Machine-learning estimates, not calculations

When diffusing S interstitials in the 0 charge state in GaSb (zinc-blende) is calculated with estimated r2SCAN, the migration barrier is 0.79 eV.
We ran ML-predicted HSE06 on the Cu_i-Cu_i pair in monoclinic HfO2 [P21/c] and found that its binding energy (positive if they attract) (Cu_i(+1) + Cu_i(+2) → Cu_i–Cu_i(+3)) is -0.09 eV.
When a single Sr atom replacing Ga directly beside the Ag-on-Ga substitution in monoclinic Ga2O3 is calculated with surrogate HSE06 (remark: shallow levels aren't counted), the energy of the -2/-3 transition above the valence band top is 2.41 eV.
When a complex of P replacing a Ga atom and interstitial Cl in wurtzite GaN is calculated with ML-estimated HSE06 (remark: shallow levels aren't counted), the +3/+2 ionization level above the VBM is 1.24 eV.